Estimated by a model fitted to DFT

Crystal & Theory & Remark & Work of separation [J/m²] \\
\hline
δ-NbN(100) with a monoclinic TiO(20$\bar{1}$) overlayer & ML-r2SCAN+rVV10 & - & 1.62 \\
trigonal ZrS$_2$(0001) with an orthorhombic Ba$_3$P$_4$(010) overlayer & ML-r2SCAN+rVV10 & - & 0.66 \\
tetragonal Nb$_3$Si$_2$(100) with a fcc Rh(111) overlayer & ML-r2SCAN+rVV10 & - & 4.91 \\
cubic Mo$_3$Ga(100) with a cubic V$_3$Ge(100) overlayer & ML-r2SCAN+rVV10 & - & 5.05 \\
cubic Cs$_2$TeBr$_6$(100) with a cubic Cu$_3$Au(100) overlayer & ML-r2SCAN+rVV10 & this method failed a lab check: work of separation & 0.39 \\
fluorite CaF$_2$(111) with a rhombohedral CdCl$_2$(0001) overlayer & ML-r2SCAN+rVV10 & - & 0.28 \\
Pm-3m ErMg(100) on Fd-3m YPt2(100) & ML-r2SCAN+rVV10 & - & 3.68 \\
Pm-3n V3Si(100) on I-42d AgAlTe2(101) & ML-r2SCAN+rVV10 & this method failed a lab check: work of separation & 2.08 \\
monoclinic ZnV$_2$O$_6$(201) with a tetragonal TaMoN(001) overlayer & ML-r2SCAN+rVV10 & this method failed a lab check: work of separation & 1.94 \\
Pn-3m SiC2N4(110) on Pnma Ca3AsN(100) & ML-r2SCAN+rVV10 & - & 0.67 \\
rhombohedral Ti$_8$C$_5$(01$\bar{1}$2) with a B2 HoMg(100) overlayer & ML-r2SCAN+rVV10 & - & 2.3 \\
monoclinic TaON(100) with a B2 YAg(100) overlayer & ML-r2SCAN+rVV10 & this method failed a lab check: work of separation & 3.38 \\
monoclinic Sc$_2$Si$_2$O$_7$(010) with a bcc Ta(100) overlayer & ML-r2SCAN+rVV10 & this method failed a lab check: work of separation & 1.64 \\
tetragonal CaHI(001) with a tetragonal Fe$_2$B(001) overlayer & ML-r2SCAN+rVV10 & this method failed a lab check: work of separation & 0.3 \\
413 MAX phase AlTi$_4$N$_3$(0001) with a tetragonal MnIr(101) overlayer & ML-r2SCAN+rVV10 & - & 4.89 \\
trigonal TiTe$_2$(0001) with a tetragonal Co$_2$B(211) overlayer & ML-r2SCAN+rVV10 & - & 1.31 \\